ML-rev-vdW-DF2 gives monoclinic Cu2SBrCl (space group Cm) an electronic DOS g(EF) of 0.65 per eV per atom.